A fitted model's guesses for real and hypothetical materials (not simulated directly).

Calculations on monolayer WSi2N4 on Td-MoTe2 with ML-r²SCAN+rVV10 with HSE06 band edges (remark: this method failed a lab check) yield an n-type SBH of 1.7 eV.